Machine-learning estimates, not calculations

[surrogate r2SCAN+rVV10] La2O3(01-11) (P-3m1) deposited on HgF2(111) (Fm-3m): W_sep = 2.07 J m-2
[surrogate r2SCAN+rVV10] Ti(10-10) (P63/mmc) deposited on ZnS(110) (F-43m) (remark: this method failed a lab check: work of separation): W_sep = 2.62 J m-2
[surrogate r2SCAN+rVV10] Pd2Si(11-21) (P-62m) deposited on CuGaTe2(110) (I-42d) (remark: this method failed a lab check: work of separation): W_sep = 1.16 J m-2
[surrogate r2SCAN+rVV10] HfMo2(111) (Fd-3m) deposited on Zn(0001) (P63/mmc): W_sep = 3.48 J m-2
[surrogate r2SCAN+rVV10] Cmcm Nb2B3(010) on P4/nmm Ta2Se(001): W_sep = 1.77 J m-2
[surrogate r2SCAN+rVV10] Fm-3m Rh(111) on Fd-3m LaRh2(110): W_sep = 3.83 J m-2
[surrogate r2SCAN+rVV10] FeNi(001) (P4/mmm) deposited on SrZnF4(001) (I41/a) (remark: this method failed a lab check: work of separation): W_sep = 1.17 J m-2
[surrogate r2SCAN+rVV10] Fe2B(101) (I4/mcm) deposited on Mo2B(211) (I4/mcm): W_sep = 4.64 J m-2
[surrogate r2SCAN+rVV10] TaB2(0001) (P6/mmm) deposited on HfO2(111) (Fm-3m) (remark: this method failed a lab check: work of separation): W_sep = 1.75 J m-2
[surrogate r2SCAN+rVV10] V3Sb(100) (Pm-3n) deposited on Pd7Se4(010) (P21212): W_sep = 3.44 J m-2
[surrogate r2SCAN+rVV10] SrHg(110) (Pm-3m) deposited on Sr3Ti2O7(001) (I4/mmm) (remark: this method failed a lab check: work of separation): W_sep = 0.87 J m-2
[surrogate r2SCAN+rVV10] La(111) deposited on LiAlO2(100) (remark: this method failed a lab check: a work of adhesion's change between two substrates): W_sep = 0.52 J m-2
[surrogate r2SCAN+rVV10] NbAs2(001) (C2/m) deposited on Zr3Al3C5(0001) (P63/mmc): W_sep = 2.6 J m-2
[surrogate r2SCAN+rVV10] C2/c CaGa4O7(20-1) on P6322 BaAl2O4(0001): W_sep = 2.02 J m-2
[surrogate r2SCAN+rVV10] La(111) (Fm-3m) deposited on IrO2(100) (P42/mnm): W_sep = 5.45 J m-2
[surrogate r2SCAN+rVV10] Ta3Al2C(100) (P4132) deposited on Bi2O2Se(112) (I4/mmm) (remark: this method failed a lab check: work of separation): W_sep = 2.81 J m-2
[surrogate r2SCAN+rVV10] SnNb2O6(100) (C2/c) deposited on Ca3V2O8(100) (C2/m): W_sep = 0.36 J m-2
[surrogate r2SCAN+rVV10] B13C2(01-12) (R-3m) deposited on BiO2(100) (C2/c) (remark: this method failed a lab check: work of separation): W_sep = 3.94 J m-2
[surrogate r2SCAN+rVV10] Co2MnGa(110) (Fm-3m) deposited on ZnAl2S4(110) (Fd-3m) (remark: this method failed a lab check: work of separation): W_sep = 1.44 J m-2
[surrogate r2SCAN+rVV10] Pm-3m YPt3(100) on Im-3m Mo(110): W_sep = 5 J m-2
[surrogate r2SCAN+rVV10] Pd7Se4(100) (P21212) deposited on TiAl(110) (P4/mmm): W_sep = 3.29 J m-2
[surrogate r2SCAN+rVV10] ZrTe2(0001) (P-3m1) deposited on CoAl(110) (Pm-3m): W_sep = 1.01 J m-2
[surrogate r2SCAN+rVV10] TbZn(111) (Pm-3m) deposited on Hf3Al3C5(0001) (P63/mmc): W_sep = 2.67 J m-2
[surrogate r2SCAN+rVV10] Mo2N(101) (I41/amd) deposited on RbF(100) (Fm-3m) (remark: this method failed a lab check: work of separation): W_sep = 0.79 J m-2